According to ML-r2SCAN+rVV10, Cd4Te6O13Cl6 (No. 2) has a hole effective mass mp* of 4.5 m_0.